Surrogate-model predictions

formula & symmetry & case & functional & remark & (0/1−) defect level above the top of the valence band [eV] \\
\hline
zinc-blende ZnS & F-43m & W on Zn's site next to interstitial vanadium (V, which isn't a vacancy) & ML-predicted HSE & shallow levels aren't counted & 2.76 \\